Surrogate-model predictions

[ML-predicted HSE06] Si, substitutional palladium complexed with vanadium in an interstitial position: binding energy for Fermi level at the conduction band minimum (energy released on pairing) = 1.51 eV
[ML-estimated HSE06] wurtzite AlN, In_Al-Nb_Al pair (remark: shallow levels aren't counted): +2/+1 thermodynamic level (from VBM) = 2.98 eV
[estimated HSE06] 3C-SiC (space group F-43m), B atom occupying a Si site paired with Co replacing a Si atom (remark: shallow levels aren't counted): transition level above valence band (-1/-2) = 1.89 eV
[ML-HSE06] monoclinic HfO2 (space group P21/c), single La atom replacing Hf adjacent to the Ba-on-Hf substitution: binding energy (positive if they attract) (between neutral defects) = 0.7 eV
[estimated HSE06] theta-Al2O3 (space group C2/m), nearest-neighbour pair of Te occupying one O site and Cd substituting for Al: binding energy at E_F = the valence band's top = 2.65 eV
[surrogate HSE06] β-Ga2O3 (space group C2/m), nearest-neighbor pair of interstitial Cl and Si at a Ga site: complex binding energy, Si_Ga(+1) + Cl_i(-1) → Si_Ga–Cl_i(0) = 0.52 eV
[ML-HSE06] wurtzite GaN, Y replacing a Ga atom beside F on the N site (remark: shallow levels aren't counted): +2/0 level, VBM-referenced = 2.54 eV
[estimated HSE06] monoclinic ZrO2, nearest-neighbour pair of In on the Zr sublattice and the Si_Zr substitutional defect: binding energy (positive if they attract) (In_Zr(-1) + Si_Zr(0) → In_Zr–Si_Zr(-1)) = 0.37 eV
[surrogate HSE06] Hf0.5Zr0.5O2 in hafnia's polar orthorhombic form, with Hf and Zr in alternate (001) planes, Hf on the O sublattice adjacent to N at a site normally held by O: energy released by the reaction Hf_O(-1) + N_O(-1) → Hf_O–N_O(-2) = 0.38 eV